Formula	Symmetry	Case	Functional	Remark	Result
Ti3TaNi12	Im-3m	(10-11) facet	ML-DFT (r2SCAN)	-	tensile surface stress averaged over directions 2.59 N/m
La2Zr3Ga3Te6	C2/m	-	ML-DFT (r2SCAN)	-	least unscreened plasma energy over polarisations 1.03 eV
MnNiGe	Pnma	(100) facet	ML-DFT (r2SCAN)	-	tensile surface stress averaged over directions -0.41 N/m
SeO3 (selenium trioxide)	Pnma	-	ML-r2SCAN+rVV10 and r2SCAN	-	hole polaron binding 337 meV
PbY2Te4	P2/m	-	ML-r2SCAN + spin-orbit coupling	-	conduction spin splitting 0.0 meV
La13Al19Co6Pd2	C2/m	-	ML-DFT (r2SCAN)	-	magnetisation 0.011 T
Na2MgSiSe4	I-4	-	ML-r2SCAN+rVV10	-	hole mass (in the ab plane) 1.68 m_e
La5Si2Bi	I4/mcm	-	ML-DFT (r2SCAN)	-	interband ε2 (5 eV) 8.05
Ca2MnNi4C2O12	C2/c	-	ML-r2SCAN+U	-	Poisson ratio 0.323
MgZnSe2	P3m1	Se on Zn's site, in the growth that favours it most	ML-r2SCAN+rVV10 with HSE06 band edges	further charges may be stable	formation energy with Fermi level at valence band top (charge +1) 0.92 eV
Ti7Nb19Ni7MoW4	P1	-	ML-DFT (r2SCAN)	-	reflectance (633 nm) 63.2 %
ZnB5O7F3	Cmc21	-	ML-r2SCAN shifted to the HSE06 gap	-	refractive index at 589 nm (along c) 1.53